## FeNbMoPd in P4mm
ML-r2SCAN results
product of resistivity and electron mean free path along the least favourable axis: 22.7 ×10⁻¹⁶ Ω m²

## Ba₅Rh₂Ge in I4/mcm
ML-r2SCAN results
product of resistivity and electron mean free path along the least favourable axis: 63 ×10⁻¹⁶ Ω m²

## PoCr₂ZrO₈ in Cmmm
ML-r2SCAN+U results
product of resistivity and electron mean free path along the least favourable axis: 250 ×10⁻¹⁶ Ω m²

## Sr8O2Au in C2/m
ML-r2SCAN results
product of resistivity and electron mean free path along the least favourable axis: 55 ×10⁻¹⁶ Ω m²